Estimated by a model fitted to DFT

formula & symmetry & system & functional & migration barrier [eV] \\
\hline
SiC & F-43m & Re migration by the vacancy mechanism, 3C, on Si's site, paired with a vacancy of Si, charge 0 & ML-estimated HSE06 & 4.97 \\